Calculated results with some random noise added

{"formula": "beta-Ga2O3", "case": "Ti(Ga) defect", "xc": "approximate HSE06 hybrid DFT", "(+/0) thermodynamic transition level above the valence band edge [eV]": 3.44}
{"formula": "4H-SiC", "sg": "P63mc", "case": "O(i)-P(C)", "xc": "approximate HSE06 hybrid DFT", "remark": "P_C–O_i(+1) is lower with its parts further apart", "(+/-) thermodynamic transition level above the valence band edge [eV]": 1.72}
{"formula": "monoclinic HfO2", "sg": "P21/c", "case": "interstitial O next to interstitial O", "xc": "approximate HSE06 hybrid DFT", "(2+/+) thermodynamic transition level above the valence band edge [eV]": 0.76}